| Formula | Space group | Functional | RI at 589 nm (polarization ⊥ c) |
|---|---|---|---|
| BiO14Pb4Sm3 | R-3m | ML-r2SCAN shifted to the HSE06 gap | 2.36 |